ML estimates for known or invented materials (not calculations)

BaC₂ (Cmce), migration of the Ba vacancy, ion charge: 3, path: the easiest by ML-r2SCAN on a learned potential's paths => migration barrier 0.8 eV